Surrogate-model predictions for real and hypothetical materials (not first-principles results).

ML-PBE0 run on LaAl2InAg4O8 in Cm, monoclinic finished: static dielectric constant = 11.0
ML-r2SCAN and HSE06 run on NaCrGe2O6 in P3m1 finished: static dielectric constant = 8.4